In place of calculations or measurements, all entries below give a machine-learned model's estimate of what the named method would yield. Some random noise has been added.

For the dopant segregation energy (best interface site relative to the semiconductor interior, negative if the interface is preferred) of Mo3Ga on Si(110) with one Mg atom in place of a host Si atom at the interface (remark: an idealized interface), ML-DFT-r2SCAN yields about -3.64 eV.
We consider Ge on a host lattice site placed at the BaGe-on-Si(100) interface (remark: an idealized interface), for which the ML-DFT-r2SCAN segregation energy (minimum dopant energy over interface sites minus its energy within the semiconductor) is -0.05 eV.
Checked the ML-DFT-r2SCAN bulk-to-interface segregation energy for Pd5B2 on Ge(100) with the Sc interstitial at the interface (remark: an idealized interface) and got -3.4 eV.
According to ML-DFT-r2SCAN, the segregation energy for Be on a host lattice site at the interface between TaB2 (AlB2 type) and Si(100) (remark: an idealized interface) equals about -1.4 eV.
The ML-DFT-r2SCAN result for the segregation energy of Be at a site normally held by Si placed at the Pt2Si-on-SiGe(100) interface (remark: an idealized interface) is -0.8 eV.
Result for a substitutional Al atom at the junction of Li and SiGe(100) (remark: an idealized interface), ML-DFT-r2SCAN level, dopant segregation energy: about -1.16 eV.
